Estimates from a network trained on simulations for real and hypothetical materials (not calculations)

Calculations on a Co2FeAl(100) [Fm-3m]/TiPtGe(100) [F-43m] stack with ML-r2SCAN+rVV10 with HSE06 band edges (remark: this method failed a lab check) yield an electron barrier of 1.08 eV.

Calculations on interstitial Mn in PdZrO4 (P-4m2) with an ML model of the study of a defect (r2SCAN, against HSE06's band edges, with one trapped carrier's self-interaction removed) (remark: further charges may be stable) yield a defect's formation energy in mid-gap, under the growth that favours it of 1.76 eV.

Calculations on Mn2InCsO6 (Fm-3m, #225) with ML-r2SCAN+U yield a bulk modulus of 148 GPa.

Calculations on a-Fe-Ca-Ta (6 at.% Ca and 4 at.% Ta, balance Fe) with ML-r2SCAN (remark: a learned potential made the glass) yield a formation energy of 0.16 eV/atom.

With ML-r2SCAN+rVV10, we obtain for non-crystalline magnesium scandium tantalum oxide (Sc/(Mg+Sc+Ta) = 0.36, Ta/(Mg+Sc+Ta) = 0.07) (remark: a learned potential made the glass) a density of 3.93 g/cm³.

Calculations on amorphous Si78Mg22 oxynitride with 9% N with ML-r2SCAN with HSE06's shift (remark: a learned potential made the glass; this method failed a lab check) yield an estimated Tauc gap of 6.14 eV.

Calculations on Sc6SiGe2P3N3 (Cmmm) with ML-r2SCAN yield a formation energy of -1.35 eV/atom.

Calculations on Ti39N41 (P-3m1, #164) with ML-r2SCAN yield a mean linear thermal expansion at 300 K of 7.4 ppm/K.

Calculations on AlPoBr (Pnnm, #58) with ML-r2SCAN+rVV10 yield a formation energy of -0.71 eV/atom.

Calculations on amorphous B51C39W10 oxide with ML-r2SCAN+rVV10 (remark: a learned potential made the glass) yield a density of 2.98 g/cm³.

Calculations on the Cu3Au(111)/LaOCl(001) interface with ML-r2SCAN+rVV10 with HSE06 band edges yield an electron barrier of 2.01 eV.

With ML-HSE06 on a learned potential's paths, we obtain for Cu migration by the vacancy mechanism in Cu2InAsTe4 (I-42m) (charge: 1, path: the easiest) a migration barrier of 0.92 eV.